Estimates for ideal, clean interfaces

HfC(100) [Fm-3m]/LaCuO2(11-20) [R-3m] was studied in surrogate r2SCAN+rVV10 (remark: this method failed a lab check: work of separation), where its interfacial work of separation equals 1.3 J/m².